Machine-learned estimates follow: all values approximate what the named method would give, and none is a calculation or measurement. Some random noise has been added.

System: In0.5Ga0.5As, with In and Ga in alternate (001) planes (the real alloy is mostly random) with S at a site normally held by As sitting right next to an extra F atom between lattice sites (remark: all defects neutral); functional: ML-predicted HSE06; pairwise binding energy: 1.5 eV.
In the case of substitutional Se on the O site with the Sb_O substitutional defect as its nearest neighbour in monoclinic ZrO2, the defect binding energy (pair and separate parts all uncharged, positive means bound) from ML-predicted HSE06 is about 0.3 eV.
Evaluating the defect binding energy (pair and separate parts all uncharged, positive means bound) for a single O atom replacing Mo immediately neighbouring the Ta adatom in monolayer MoTe2 with ML-predicted HSE06 gives 3.72 eV.
We report the ML-predicted HSE06 binding energy (separated minus paired, all defects neutral) for the 1NN complex of interstitial Zn with a single Cl interstitial in zinc-blende AlAs as 1.3 eV.
Evaluating the binding energy (drop in energy from two distant neutral defects to one neutral pair) for a vacant Sc site in bixbyite Sc2O3 after capturing an interstitial Li atom with ML-predicted HSE06 gives about 6.15 eV.
Density functional theory with ML-predicted HSE06 puts the defect-pair binding energy for the nearest-neighbour pair of a vacancy on the S sublattice and Zr at a site normally held by Zn in zinc-blende ZnS (remark: all defects neutral) at 2.0 eV.
Result for the first-neighbour pair formed by Na at a site normally held by W and an extra F atom on the monolayer in monolayer WSe2, ML-predicted HSE06 level, pair binding energy (energy of the isolated neutral defects minus that of the neutral pair): about 1.7 eV.
Property: defect-pair binding energy; system: substitutional Re on the B site paired with a single Au interstitial at nearest-neighbour distance in BAs (remark: all defects neutral); ML-predicted HSE06 value: about 2.93 eV.
The pair binding energy for a complex of interstitial H and substitutional Hf on the Ti site at nearest-neighbour separation in rutile TiO2 (remark: all defects neutral), according to ML-predicted HSE06, is 1.03 eV.
Next is H at a site normally held by N directly beside the O-on-N substitution in bulk hexagonal BN, where ML-predicted HSE06 puts the pair dissociation energy (energy needed to split the neutral pair into isolated neutral defects) at 4.29 eV.
